Wherever a method is named below, the value is a machine-learned estimate of what it would give, not a calculation or measurement. Some random noise has been added.

Note that the estimated r2SCAN+rVV10 work of separation for Ir (111) on rock salt-structured TaN (001) with a sheet density of 6.2e14 Ti atoms per cm² where the two meet (remark: this method has passed no lab check, and failed one on pairs that react) is 3.1 J/m^2.
The entry for the In (101)/Ta-ended Ta<sub>2</sub>N (0001) junction incorporating Al at 0.85 monolayer coverage (remark: this method has passed no lab check, and failed one on pairs that react) records the estimated r2SCAN+rVV10 interfacial work of separation (both surfaces relaxed, impurity retained by the one that binds it more strongly) as 1.82 J/m^2.
Estimated r2SCAN+rVV10 predicts the work of adhesion (energy per area to part the interface into relaxed surfaces, leaving the impurity where the energy is lower) for TiSi (001) coated with In (101), with N at 1.33 monolayer coverage at the boundary (remark: this method has passed no lab check, and failed one on pairs that react) to be 0.7 J/m^2.
Q: What is the estimated DFT (r2SCAN) separation energy per unit area (after relaxation, impurity kept on the side that minimizes the energy) for Rh (001) in contact with MoN (10-11) across an interface containing Cl at a coverage of 0.17 ML (remark: not checked against measurements)? A: 1.51 J/m^2.
We report the estimated DFT (r2SCAN) relaxed work of separation for the Cu (001)/CaF<sub>2</sub> (111) boundary decorated with Cr at a dose of 6.6e14 cm^-2 (remark: not checked against measurements) as about 0.59 J/m^2.
For the Zn (0001)/YF<sub>3</sub> (010) interface after the addition of 1/3 ML of C (remark: this method failed a lab check: a work of adhesion's change between two substrates), the work of separation (relaxed separated slabs minus the joined interface, per unit area, with the impurity on its preferred side) expected from estimated r2SCAN+rVV10 is 0.3 J/m^2.
Method: estimated DFT (r2SCAN); property: relaxed work of separation; structure: the Cu (111)-on-MoO<sub>2</sub> (010) interface carrying a sheet density of 7.4e14 Si atoms per cm² (remark: not checked against measurements); value: 1.06 J/m^2.
The estimated DFT (r2SCAN) result for the relaxed work of separation of Co (0001) on LiF (001) with 3/4 ML of S between them (remark: not checked against measurements) is about 0.1 J/m^2.
If you need the relaxed separation work for TiN (001) bonded to NaCl (001) with 0.39 ML of S in between (remark: not checked against measurements), estimated DFT (r2SCAN) gives 0.1 J/m^2.
In this work, the separation energy per unit area (after relaxation, impurity kept on the side that minimizes the energy) for Ag (111) on Ta<sub>2</sub>O<sub>5</sub> (100) with S impurities at 6.6e14 cm⁻² where the two meet (remark: this method failed a lab check: a work of adhesion's change between two substrates) at the estimated r2SCAN+rVV10 level is about 0.50 J/m^2.
Estimated r2SCAN+rVV10 puts the relaxed film-substrate work of separation for the interface between W (110) and MgO (001) containing Cl at 13.6 atoms per nm² (remark: this method failed a lab check: a work of adhesion's change between two substrates) at 1.0 J/m^2.
For the Ba (110)/Y-ended YB<sub>2</sub> (11-21) boundary decorated with Cr at 5.8 atoms per nm² (remark: this method has passed no lab check, and failed one on pairs that react), the estimated r2SCAN+rVV10 relaxed separation energy per unit area is 1.40 J/m^2.
